Tl₂SrTe₂S₂ (Cccm, No. 66) was studied in ML-r2SCAN+rVV10 shifted to the HSE06 gap, where its birefringence value (Δn) at λ = 589 nm equals 1.40. yavapaiite-type BaSnP₂O₈ was studied in ML-r2SCAN shifted to the HSE06 gap, where its birefringence value (Δn) at λ = 589 nm equals 0.033.